# Neural-network predictions for materials that may not exist

Compound; Symmetry; Theory; Result
monolayer GaTe on Tl(10-10); -; ML-r2SCAN+rVV10; unrelaxed work of separation 0.34 J/m²
B3GeRh4; Cmcm; ML-r2SCAN meta-GGA; shear modulus 81 GPa